Estimated by a model fitted to DFT

We ran ML-r2SCAN+rVV10 on HfSi(001) (Pnma) on top of ZnS(0001)A (P6_3mc) [4H polytype] (remark: this method failed a lab check: work of separation) and found that its W_sep is 1.62 J/m^2.

We ran ML-r2SCAN+rVV10 on LaOBr(001) (P4/nmm) on top of CsPbBr3(100) (Pm-3m) and found that its W_sep is 0.31 J/m^2.

When YCuS2(100) (Pnma) on top of Cs2HgO2(101) (I4/mmm) is calculated with ML-r2SCAN+rVV10, the W_sep is 0.3 J/m^2.

When TiAl(110) (P4/mmm) on top of BiSe2(100) (C2/m) is calculated with ML-r2SCAN+rVV10 (remark: this method failed a lab check: work of separation), the W_sep is 2.29 J/m^2.

We ran ML-r2SCAN+rVV10 on IrO2(101) (P4_2/mnm) on top of RuO2(101) (P4_2/mnm) and found that its W_sep is 4.35 J/m^2.

When P213 PtAl(110) on Fm-3m Au(111) is calculated with ML-r2SCAN+rVV10, the W_sep is 2.63 J/m^2.

We ran ML-r2SCAN+rVV10 on P4/mmm TiAlN2(001) [rock salt (100)] on Fm-3m Fe3Si(111) and found that its W_sep is 3.56 J/m^2.

We ran ML-r2SCAN+rVV10 on PaIr3(111) (Pm-3m) on top of HoHg(111) (Pm-3m) and found that its W_sep is 3.34 J/m^2.

We ran ML-r2SCAN+rVV10 on Hf2Ge(112) (I4/mcm) on top of Ag3Sn(100) (Pmmn) and found that its W_sep is 2.62 J/m^2.

We ran ML-r2SCAN+rVV10 on Co(10-11) (P6_3/mmc) on top of BaMgF4(010) (Cmc2_1) (remark: this method failed a lab check: work of separation) and found that its W_sep is 0.46 J/m^2.

When MgPd(110) (Pm-3m) on top of Bi(0001) (R-3m) is calculated with ML-r2SCAN+rVV10, the W_sep is 1.01 J/m^2.

When YB2(10-11) (P6/mmm) on top of Hf(10-11) (P6_3/mmc) is calculated with ML-r2SCAN+rVV10, the W_sep is 3.13 J/m^2.

When P63/mcm Sc5Si3(0001) on R-3 YI3(0001) is calculated with ML-r2SCAN+rVV10 (remark: this method failed a lab check: work of separation), the W_sep is 0.84 J/m^2.

We ran ML-r2SCAN+rVV10 on C2/m Nb2Se(001) on Fm-3m HfO2(111) (remark: this method failed a lab check: work of separation) and found that its W_sep is 0.87 J/m^2.

When TiB2(10-12) (P6/mmm) on top of Hf(10-11) (P6_3/mmc) is calculated with ML-r2SCAN+rVV10, the W_sep is 5.39 J/m^2.

We ran ML-r2SCAN+rVV10 on MnGa(001) (P4/mmm) on top of Ta3AlC2(0001) (P6_3/mmc) and found that its W_sep is 4.75 J/m^2.

When Fm-3m ScSe(100) on Pm-3m TiTc(110) is calculated with ML-r2SCAN+rVV10, the W_sep is 2.21 J/m^2.

We ran ML-r2SCAN+rVV10 on LaRh(010) (Cmcm) on top of ScNi2(111) (Fd-3m) and found that its W_sep is 2.7 J/m^2.

When Co(100) (Fm-3m) on top of LaPt2(111) (Fd-3m) is calculated with ML-r2SCAN+rVV10, the W_sep is 3.08 J/m^2.

We ran ML-r2SCAN+rVV10 on Cu3Al(100) (Pmmn) on top of MgTiO3(0001) (R-3) (remark: this method failed a lab check: work of separation) and found that its W_sep is 0.91 J/m^2.

When KPrS2(10-14) (R-3m) on top of ZnSnAs2(110) (I-42d) is calculated with ML-r2SCAN+rVV10, the W_sep is 0.53 J/m^2.

When NdCd(110) (Pm-3m) on top of Zr(10-10) (P6_3/mmc) is calculated with ML-r2SCAN+rVV10, the W_sep is 2.56 J/m^2.

When Hf(0001) (P6_3/mmc) on top of BP(111)A (F-43m) is calculated with ML-r2SCAN+rVV10 (remark: this method failed a lab check: work of separation), the W_sep is 5.08 J/m^2.

We ran ML-r2SCAN+rVV10 on TiIr3(100) (Pm-3m) on top of Sm2O2Se(01-11) (P-3m1) (remark: this method failed a lab check: work of separation) and found that its W_sep is 2.27 J/m^2.

When LiPb(01-12) (R-3m) on top of TiN(100) (Fm-3m) is calculated with ML-r2SCAN+rVV10, the W_sep is 0.9 J/m^2.

We ran ML-r2SCAN+rVV10 on Co(0001) (P6_3/mmc) on top of MgSb2O6(001) (P4_2/mnm) (remark: this method failed a lab check: work of separation) and found that its W_sep is 2.88 J/m^2.

When ThIr5(0001) (P6/mmm) on top of SrN2O6(111) (Pa-3) is calculated with ML-r2SCAN+rVV10 (remark: this method failed a lab check: work of separation), the W_sep is 0.86 J/m^2.

When Zr5Si3(0001) (P6_3/mcm) on top of AlN(10-10) (P6_3mc) is calculated with ML-r2SCAN+rVV10 (remark: this method failed a lab check: work of separation), the W_sep is 2.4 J/m^2.

We ran ML-r2SCAN+rVV10 on Fd-3m LaRu2(110) on Pnnm RuSb2(110) (remark: this method failed a lab check: work of separation) and found that its W_sep is 2.54 J/m^2.

When NbPd3(112) (I4/mmm) on top of Sr2B2O5(101) (P2_1/c) is calculated with ML-r2SCAN+rVV10 (remark: this method failed a lab check: work of separation), the W_sep is 1.07 J/m^2.

We ran ML-r2SCAN+rVV10 on CuCl(110) (F-43m) on top of AgScO2(0001) (R-3m) and found that its W_sep is 0.75 J/m^2.

We ran ML-r2SCAN+rVV10 on Pm-3m TiTc(110) on Cmcm ZrSi2(001) and found that its W_sep is 4 J/m^2.